The ML-estimated Young modulus of AlV2Ge2PO5 (room temperature) is 122 GPa. The ML-estimated Young modulus of Sr5CuO6 (room temperature) is 137 GPa. The ML-estimated Young modulus of NbP0.84Sb0.16O5 [P2_1/c] (room temperature) is 116 GPa.